Output of a DFT surrogate for possibly hypothetical materials.

[ML-r²SCAN] TlGeTeMoPd2 in Cmmm: unscreened intraband plasma energy = 2.99 eV
[ML-r²SCAN] Ba₇V₃Ga₁₄Sn₁₄B in R3m, #160: hyperbolic spectral bandwidth Δ(ħω) = 0.000 eV
[ML-r²SCAN] Nb₂SnS in P6₃/mmc, #194: stiffness coefficient c11 = 168 GPa
[ML-r²SCAN] Re₂Ru₃Os₂Ir₅ in Pm, #6: wavelength at the reflectance minimum = 654 nm